Neural-network predictions for real and hypothetical materials (not calculations)

## trigonal Ni2SrNa4P2O10 (space group P-3m1)
ML-r²SCAN+U results
highest longitudinal phonon frequency at gamma: 1156 cm-1

## orthorhombic Al5Cu2Li3S10 (space group Pna2_1)
ML-r²SCAN results
longitudinal sound speed: 6.15 km/s

## orthorhombic In4La (space group Imma)
ML-r²SCAN results
cohesive energy: 3.16 eV/atom

## orthorhombic Bi2In4Mg (space group Cmmm)
ML-r²SCAN+rVV10 results
mean sound speed: 1.116 km/s

## Sr3Ho4IrRh9Pb13 (space group Pnma)
ML-r²SCAN results
width of hyperbolic range: 0.000 eV

## monoclinic Ba3GeSn2O9 (space group C2/c)
ML-HSE06 results
birefringence: 0.024

## tetragonal ordered Mg0.5Cd0.5S (space group P-4m2), magnesium antisite on the cadmium site, Δμ at the growth limit of lowest defect ΔHf
ML-r²SCAN with HSE06 band edges results
remark: further charges may be stable
formation energy with Fermi level at valence band top (charge +2): 0.66 eV

## orthorhombic PdHf3C (space group Cmcm)
ML-r²SCAN results
least unscreened plasma energy over polarisations: 2.12 eV

## orthorhombic PrH3 (space group Pmmm)
ML-r²SCAN results
distance to the next conduction band: 1.48 eV

## Ni2PdGa (space group P4/mmm)
ML-r²SCAN results
cohesive energy with spin-orbit coupling: 4.31 eV/atom

## hexagonal ordered W0.5Mo1.5NiSe3 (space group P-6m2), T/K = 300
ML-r²SCAN+rVV10 results
median free path (heat carriers): 70 nm

## RbSn2(PO4)3 (space group R-3)
ML-r²SCAN shifted to the HSE06 gap results
refractive index at 589 nm (across c): 1.63